ML-DFT (r2SCAN) gives ZnPF5 (C2/c) a width of the widest forbidden frequency range between phonon bands of 57 cm⁻¹.
ML-DFT (r2SCAN) predicts that ScTaPd₆ (P-62m) has a width of the hyperbolic region of 0.000 eV.
ML-DFT (r2SCAN) predicts that MgH₄C₄O₆ (I222) has a gravimetric heat capacity at constant volume (298 K) of 1.00 J/(g K).
ML-r²SCAN+rVV10 gives AuAl₄Mg₂ (C2/m) a solar absorptance of an opaque sample of 24.3 %.
ML-DFT (r2SCAN) gives W₄PdGa (I422) a solar absorptance of an opaque sample of 41.1 %.
ML-DFT (r2SCAN) predicts that MgTaGa₂Si₂Ir₂ (I4/mmm) has an ε2 at 0.5 eV excluding the intraband (Drude) term of 26.5.
ML-DFT (r2SCAN) gives Lu₃Cr (R-3m) a density of states at the Fermi level of 0.74 per eV per atom.
ML-r²SCAN + spin-orbit coupling predicts that RbPbGaTe₃ (Cmcm) has a k-linear spin-splitting coefficient of the valence band of 0.0000 eV Å.
ML-DFT (r2SCAN) gives Y₂Ni₃PtAs₄ (P-4m2) an ε2 at 2 eV excluding the intraband (Drude) term of 17.8.
ML-r²SCAN+rVV10 predicts that La₃NiSe (Cmmm) has an elastic stiffness constant C66 of 21.4 GPa.
ML-r²SCAN+rVV10 with HSE06 band edges predicts that a Fe-on-Al substitution (FeAl) in CdAlAsSe (R3m) (in the growth environment that most promotes this defect) (remark: further charges may be stable) has a ΔEf(q = +1) with the Fermi energy at the VBM of 1.18 eV.
ML-DFT (r2SCAN) predicts that AgBi₃O₆ (Cmc2₁) has a density of states at the Fermi energy of 0.170 per eV per atom.
ML-DFT (r2SCAN) predicts that Ba3BeRu2O9 (P63/mmc) has a volume per atom of 13.1 Å3/atom.
ML-DFT (r2SCAN) predicts that Nb₂AuPt₄Sb₄ (I-42m) has a maximum longitudinal piezoelectric stress coefficient of 0.18 C m⁻².
ML-DFT (r2SCAN) gives Hf₄Ti₃Fe₆Sb₃P₄N₃ (Pm) a SOC-corrected cohesive energy of 5.27 eV per atom.
ML-DFT (r2SCAN) predicts that K₂Zr₂SnAs₄Se₁₅ (Pm) has a refractive index of 2.72.
ML-r²SCAN+rVV10 gives Nb₂O₅ (Pnma) (at a temperature of 300 K) a heat capacity at constant volume (Cv) of 2.13 MJ/(m³ K).
ML-DFT (r2SCAN) predicts that KRbSb₂F₁₂ (C2/c) has an estimated aV (lowest direct gap) of -0.31 eV.
ML-r²SCAN+rVV10 predicts that K₈LiMg₄Mn₃H₂₄ (Pm-3m) has a volume per atom of 11.7 Å3/atom.
ML-r²SCAN+U and HSE06 gives BeTi₄O₈ (P1) a maximum piezoelectric strain constant in shear of 10.1 pC/N.
ML-DFT (r2SCAN) predicts that Ga₂GeS (I-42d) has a polaron-renormalised hole mass of 0.51 m₀.
ML-r²SCAN+U and HSE06 predicts that CaLaScCrO₆ (Pc) has a k²_max (thickness-shear mode) of 0.4 %.
ML-DFT (r2SCAN) predicts that Y3Ag5Sn6 (Fd-3m) has a ⟨ε2^inter⟩ (800–2500 nm) of 43.8.
ML-DFT (r2SCAN) gives CaMo₄Ru₄₅Os₆ (P-6m2) a lowest plasma frequency ωp of 3.50 eV.
ML-DFT (r2SCAN) gives MnNi₆Pt₅ (Cmmm) a localized surface plasmon resonance quality factor −ε1/ε2 at 633 nm of 0.47.
ML-DFT (r2SCAN) gives CeV₃Tl₂ (P6/mmm) an absolute value of the spin polarization at EF of 0.8 %.
ML-r²SCAN+rVV10 shifted to the HSE06 gap predicts that RbHgCaBr₅ (C2/c) has an index of refraction for c-polarized light (589 nm) of 1.87.
ML-DFT (r2SCAN) predicts that VAu₇ (I4/mmm) has an elastic stiffness constant C44 of 35.2 GPa.
ML-r²SCAN+rVV10 and r²SCAN predicts that Ba₃AlSe₄Cl (Pnma) has an electron polaron stabilization energy of 59 meV.
ML-DFT (r2SCAN) gives Li₃CdHoO₄ (P2₁/m) a crystallographic density Dx of 5.94 g/cc.
ML-r²SCAN+rVV10 predicts that K₆CuSiBi₆ (P4/nmm) has a CIE 1976 lightness of 66.1.
ML-r²SCAN+U gives a neutral S monovacancy (VS) in NiGeS₂ (P2₁/c) a ΔM_tot per vacancy of 0.006 μB.